Surrogate-model predictions:

* SrZrₓSn₁₋ₓO₃ (x = 0.5)/lanthanum indate heterojunction, coherently strained to (001)-oriented SrSnO₃: an ML model of a dielectric-dependent hybrid+SOC (remark: this method failed a lab check) VBM of SrZr₀.₅Sn₀.₅O₃ relative to LaInO₃ -0.85 eV
* Ba0.5Pb0.5Hf0.75Sn0.25O3/BiAlxY1−xO3 (x = 0.5) heterojunction on PrScO3(001): an ML model of a dielectric-dependent hybrid+SOC (remark: this method failed a lab check) VBM of Ba₀.₅Pb₀.₅Hf₀.₇₅Sn₀.₂₅O₃ relative to BiAl₀.₅Y₀.₅O₃ -0.20 eV
* strontium titanate/Ba₀.₅Sr₀.₅Zr₀.₂₅Ti₀.₇₅O₃ heterojunction, coherently strained to (001)-oriented NdGaO₃: an ML model of a dielectric-dependent hybrid+SOC (remark: this method failed a lab check) VBM of SrTiO₃ relative to Ba₀.₅Sr₀.₅Zr₀.₂₅Ti₀.₇₅O₃ 0.21 eV
* strontium zirconate/BaₓSr₁₋ₓZrO₃ (x = 0.5) heterojunction, coherently strained to (001)-oriented LaYO₃: an ML model of a dielectric-dependent hybrid+SOC (remark: this method failed a lab check) VBM of SrZrO₃ relative to Ba₀.₅Sr₀.₅ZrO₃ -0.07 eV
* lead titanate/lanthanum scandate heterojunction, coherently strained to (001)-oriented YInO₃: an ML model of a dielectric-dependent hybrid+SOC (remark: this method failed a lab check) VBM of PbTiO₃ relative to LaScO₃ 1.08 eV
* β-Al0.5In0.5GaO3/β-AlIn0.25Ga0.75O3 on β-Al0.75In0.25GaO3(001): an ML model of a dielectric-dependent hybrid+SOC (remark: this method failed a lab check) VBM of β-Al₀.₅In₀.₅GaO₃ relative to β-AlIn₀.₂₅Ga₀.₇₅O₃ 0.38 eV
* sodium antimonate/Ca₀.₅Pb₀.₅Sn₀.₇₅Ge₀.₂₅O₃ heterojunction, coherently strained to (001)-oriented LaAl₀.₅Sc₀.₅O₃: an ML model of a dielectric-dependent hybrid+SOC (remark: this method failed a lab check) VBM of NaSbO₃ relative to Ca₀.₅Pb₀.₅Sn₀.₇₅Ge₀.₂₅O₃ -1.57 eV
* β-(AlₓGa₁₋ₓ)₂O₃ (x = 0.75)/β-(AlₓGa₁₋ₓ)₂O₃ (x = 0.375) heterojunction, coherently strained to (010)-oriented β-Al₀.₅Ga₁.₅O₃: an ML model of a dielectric-dependent hybrid+SOC (remark: this method failed a lab check) VBM of β-Al₁.₅Ga₀.₅O₃ relative to β-Al₀.₇₅Ga₁.₂₅O₃ -0.16 eV
* calcium titanate/lanthanum scandate heterojunction, coherently strained to (001)-oriented LaScO₃: an ML model of a dielectric-dependent hybrid+SOC (remark: this method failed a lab check) VBM of CaTiO₃ relative to LaScO₃ 0.28 eV
* lead titanate/BaₓPb₁₋ₓTiO₃ (x = 0.5) heterojunction, coherently strained to (001)-oriented KTaO₃: an ML model of a dielectric-dependent hybrid+SOC (remark: this method failed a lab check) VBM of PbTiO₃ relative to Ba₀.₅Pb₀.₅TiO₃ 0.25 eV
* lanthanum scandate/LaGaₓY₁₋ₓO₃ (x = 0.5) heterojunction, coherently strained to (001)-oriented AgTaO₃: an ML model of a dielectric-dependent hybrid+SOC (remark: this method failed a lab check) VBM of LaScO₃ relative to LaGa₀.₅Y₀.₅O₃ 0.11 eV
* KTaO3/SrHfO3 on LaInO3(001): an ML model of a dielectric-dependent hybrid+SOC (remark: this method failed a lab check) VBM of KTaO₃ relative to SrHfO₃ 0.47 eV
* calcium hafnate/sodium niobate heterojunction, coherently strained to (001)-oriented LaGaO₃: an ML model of a dielectric-dependent hybrid+SOC (remark: this method failed a lab check) VBM of CaHfO₃ relative to NaNbO₃ -0.19 eV
* β-Al1.25Ga0.75O3/β-Al0.5Ga1.5O3 on β-Al0.25In0.25Ga1.5O3(010): an ML model of a dielectric-dependent hybrid+SOC (remark: this method failed a lab check) VBM of β-Al₁.₂₅Ga₀.₇₅O₃ relative to β-Al₀.₅Ga₁.₅O₃ -0.14 eV
* β-Ga₂O₃/β-Al₀.₇₅In₀.₅Ga₀.₇₅O₃ heterojunction, coherently strained to (010)-oriented β-Al₀.₂₅Ga₁.₇₅O₃: an ML model of a dielectric-dependent hybrid+SOC (remark: this method failed a lab check) VBM of β-Ga₂O₃ relative to β-Al₀.₇₅In₀.₅Ga₀.₇₅O₃ -0.08 eV
* β-Al₀.₂₅In₀.₅Ga₁.₂₅O₃/β-(InₓGa₁₋ₓ)₂O₃ (x = 0.125) heterojunction, coherently strained to (2̄01)-oriented β-Ga₂O₃: an ML model of a dielectric-dependent hybrid+SOC (remark: this method failed a lab check) VBM of β-Al₀.₂₅In₀.₅Ga₁.₂₅O₃ relative to β-In₀.₂₅Ga₁.₇₅O₃ 0.23 eV